A fitted model's guesses for materials that may not exist:

We ran an ML model of a dielectric-dependent hybrid with spin–orbit coupling on the interface of CaSnO3 with Pb0.5Ba0.5SnO3, strained to SrZrO3 (001) (remark: this method failed a lab check) and found that its valence band offset (CaSnO3 relative to Ba0.5Pb0.5SnO3) is -0.61 eV.